Estimates for ideal, clean interfaces

compound  method  work of separation (WoS) [J/m²]
Ni3Si(100)/Nb3S4(10-10) interface  ML-r2SCAN+rVV10  2.4
LiBr(100)/AlNbO4(20-1) interface  ML-r2SCAN+rVV10  0.48